Estimates from a network trained on simulations for materials that may not exist (not calculations):

[ML-r2SCAN+rVV10] CaCdGa (C2/m): bulk modulus B_0 = 51 GPa
[ML-r2SCAN] Ni3In2Si3O12 (Pnma): bulk modulus B_0 = 154 GPa
[ML-r2SCAN] Rb2SrVB5O12 (P21): bulk modulus B_0 = 39 GPa
[ML-r2SCAN] Mg3Mn2In18 (Fd-3m): bulk modulus B_0 = 46 GPa
[ML-r2SCAN+rVV10] Ag3PaCl8 (C222): bulk modulus B_0 = 19 GPa
[ML-r2SCAN] TiMoAl2Si2 (P4/mmm): bulk modulus B_0 = 149 GPa
[ML-r2SCAN] La11Al6V12Ga5Ni6 (R-3m): bulk modulus B_0 = 74 GPa
[ML-r2SCAN+rVV10] SrCaIn2Ni4Sn2 (P3m1): bulk modulus B_0 = 66 GPa